| compound | method | remark | estimated bandgap energy with band tails included [eV] |
|---|---|---|---|
| a-Si–Ta–Y–O–N (20.6 at.% Si, 8.1 at.% Ta, 8.1 at.% Y, 42.3 at.% O and 20.9 at.% N) | ML-HSE | a learned potential made the glass | 3.8 |